amorphous GaSnSiSe (atomic ratio Ga:Sn:Si:Se = 15:11:18:56) was studied in ML-r2SCAN with HSE06's shift (remark: a learned potential made the glass; this method failed a lab check), where its estimated Tauc gap equals 1.69 eV.

Within ML-r²SCAN, a RhNb gate on a-SiO2 (remark: a learned potential made the glass; this method failed a lab check) is found to have an effective work function of 4.12 eV.

The (031) surface of MnFe4Pt2 (space group Pnnm) was studied in ML-r²SCAN, where its work function equals 4.54 eV.

La on Sr's site in Sr2CaBN3 (space group P4/mmm) was studied in ML-DD-RSH-CAM (remark: further charges may be stable), where its transition level above valence band (+1/0) equals 2.24 eV.

HgZn2S3 (space group P213) was studied in ML-HSE06, where its estimated band gap equals 2.15 eV.

zirconium nitride chloride monolayer contacted by CuZn(110) was studied in ML-r2SCAN+rVV10 with HSE06 band edges (remark: this method failed a lab check), where its electron barrier equals 0.26 eV.

Within ML-r2SCAN+rVV10, a c-BN(100)/tetragonal Ba2ZnN2(001) junction (remark: this method failed a lab check) is found to have a work of separation of 1.77 J/m².

Within ML-r²SCAN, LiSr4GeSe4 (space group P-4) is found to have a bulk modulus of 38.9 GPa.

Within ML-r²SCAN, Al with N in solid solution (800 K) is found to have a free energy of segregation to grain boundaries of -0.32 eV.

SiO2/HfO2 (amorphous, oxide dipole layer with Ga/In = 50/50) was studied in ML-r²SCAN (remark: a learned potential made the glass; this method failed a lab check; the HfO2 is largely crystalline), where its threshold shift equals -0.037 V.

Within ML-HSE06 + spin-orbit coupling, the AlAs0.875Sb0.125–Al0.1875Ga0.8125P heterointerface on Al0.9375Ga0.0625As0.375P0.625(001) (remark: this method failed a lab check) is found to have a hole barrier from the first layer into the second of 0.37 eV.

Within ML-r2SCAN+rVV10 with HSE06 band edges, Al_Zr in orthorhombic barium zirconium sulfide BaZrS3 (space group Pnma) (under the most favorable growth conditions for the defect) (remark: further charges may be stable) is found to have a formation energy with Fermi level in mid gap of 1.08 eV.

tetragonal beryllium zinc phosphide BeZn2P2 (space group P4_2/nmc) (temperature: 300) was studied in ML-r²SCAN, where its mean lattice thermal conductivity with one isotope of each element at 300 K by the Boltzmann equation in r2SCAN equals 3.22 W/(m K).

Within ML-r2SCAN+rVV10 with HSE06 band edges, monolayer α-In2Se3 (tetrahedral In down) on Ag(111) (remark: this method failed a lab check) is found to have an electron barrier of 0.17 eV.

monoclinic Sc2Si2O7 (space group P2_1/m) was studied in ML-r²SCAN, where its formation energy equals -3.42 eV/atom.

Within ML-HSE06, YMnO4 (space group I41/amd) is found to have an electronic permittivity of 4.05.